Machine-learning estimates, not calculations

| crystal | theory | remark | work of separation W_sep [J/m^2] |
|---|---|---|---|
| orthorhombic Ag₂SO₄(001) on top of trigonal MgBr₂(0001) | ML-estimated r²SCAN+rVV10 | - | 0.3 |
| rhombohedral RbSmO₂(0001) on top of trigonal BaMg₂Sb₂(10-11) | ML-estimated r²SCAN+rVV10 | - | 0.2 |
| A15 Cr₃Si(100) on top of orthorhombic Cu₂SnTe₃(010) | ML-estimated r²SCAN+rVV10 | - | 2 |
| cubic SrPd₂(111) on top of rhombohedral MoS₂(0001) | ML-estimated r²SCAN+rVV10 | this method failed a lab check: work of separation | 1.2 |